Values estimated by a neural network for materials that may not exist:

[ML-HSE06 hybrid DFT] monoclinic BaCa3Mg8N8 in P2/m, #10: predicted band-gap energy = 2.7 eV
[ML-r2SCAN+U] monoclinic Bi2CrInO6 in P2_1/c, #14: bulk modulus K = 162 GPa